1. Pt4 Sc1 Si3 Ti6 (space group Cmmm): ML-r²SCAN compression modulus 168 GPa
2. Be8 Mn1 Pd1 Ti2 (space group P-62m): ML-r²SCAN compression modulus 138 GPa
3. Br2 H6 O4 Sn8 (space group C2221): ML-r2SCAN+rVV10 compression modulus 17.7 GPa
4. Bi2IrO5 (space group C2/c): ML-r2SCAN+U compression modulus 99 GPa
5. Y2MnP2F15 (space group P-1): ML-r2SCAN+U compression modulus 25.7 GPa
6. C15 Fe1 Mn2 Ti12 (space group P-62m): ML-r²SCAN compression modulus 260 GPa
7. Al7 Pd1 Y2 (space group P4mm): ML-r²SCAN compression modulus 89 GPa
8. Hf5Be3AuC6 (space group P21/m): ML-r²SCAN compression modulus 216 GPa